Calculated results with some random noise added

[approximate HSE06] aluminum nitride, complex formed by a beryllium-on-aluminum substitution and a zinc-on-aluminum substitution: (1+/0) CTL above the VBM = 0.27 eV
[approximate HSE06] HfZrO4 in Pc, Ga on Hf's site next to N on O's site, an ordered alloy (remark: Ga_Hf–N_O(-4) can rearrange into a lower defect; some electrons of Ga_Hf–N_O(-4) may be the host's own; the host may rearrange around Ga_Hf–N_O(-4)): (2−/4−) CTL above the VBM = 5.58 eV
[approximate HSE06] beta-silicon nitride, complex formed by an oxygen-on-nitrogen substitution and an oxygen interstitial defect: (0/1−) CTL above the VBM = 1.94 eV
[approximate HSE06] tetragonal zirconium silicate in I41/amd, no. 141, nitrogen-on-oxygen substitution: (1+/0) CTL above the VBM = 1.74 eV
[approximate HSE06] monoclinic ZrO2 in P21/c, Y on Zr's site next to a vacancy of O (remark: at or just beyond a band edge in HSE06): (1−/2−) CTL above the VBM = 5.82 eV
[approximate HSE06] orthorhombic disilicon dinitride oxide in Cmc21, no. 36, complex formed by an aluminum-on-silicon substitution and an oxygen-on-nitrogen antisite (remark: the host may rearrange around Al_Si–O_N(-2)): (0/2−) CTL above the VBM = 5.43 eV
[approximate HSE06] sapphire (alumina), complex formed by a carbon-on-aluminum substitution and a lanthanum-on-aluminum substitution (remark: C_Al–La_Al(-3) has rearranged away from the named sites; C_Al–La_Al(-4) has rearranged away from the named sites; the host may rearrange around C_Al–La_Al(-4); C_Al–La_Al(-4) may not be converged): (3−/4−) CTL above the VBM = 6.47 eV
[approximate HSE06] beta-gallium oxide in C2/m, no. 12, complex formed by an iron-on-gallium substitution and a silicon-on-gallium substitution: (2+/1+) CTL above the VBM = 0.37 eV
[approximate HSE06] monoclinic HfO2 in P21/c, C on O's site next to Nb on Hf's site (remark: C_O–Nb_Hf(+7) may not be converged; C_O–Nb_Hf(+5) may not be converged): (7+/5+) CTL above the VBM = 2.48 eV
[approximate HSE06] alpha-quartz SiO2 in P3221, N on O's site next to P on Si's site (remark: the host may rearrange around N_O–P_Si(-2)): (0/2−) CTL above the VBM = 7.13 eV
[approximate HSE06] gallium nitride, complex formed by a phosphorus-on-nitrogen substitution and a nitrogen-site vacancy: (1+/0) CTL above the VBM = 2.56 eV
[approximate HSE06] monoclinic IGZO in P2/m, no. 10, complex formed by a nitrogen-on-oxygen substitution and a tin-on-gallium substitution, alloy with ordered site occupancy (remark: the host may rearrange around N_O–Sn_Ga(+3)): (3+/1+) CTL above the VBM = 1.06 eV
[approximate HSE06] alpha-quartz germanium dioxide, complex formed by a fluorine-on-oxygen substitution and a germanium-site vacancy (remark: F_O–v_Ge(-3) may not be converged; F_O–v_Ge can rearrange into a lower defect): (1−/3−) CTL above the VBM = 4.57 eV
[approximate HSE06] hafnon (hafnium silicate), complex formed by a boron-on-silicon substitution and a lanthanum-on-hafnium substitution (remark: the host may rearrange around B_Si–La_Hf(+1)): (1+/0) CTL above the VBM = 0.75 eV
[approximate HSE06] silicon, complex formed by substitutional arsenic and substitutional selenium (remark: at or just beyond a band edge in HSE06): (2+/1+) CTL above the VBM = -0.26 eV
[approximate HSE06] bixbyite indium oxide, complex formed by a carbon-on-oxygen substitution and a germanium-on-indium substitution (remark: at or just beyond a band edge in HSE06): (3+/0) CTL above the VBM = 2.75 eV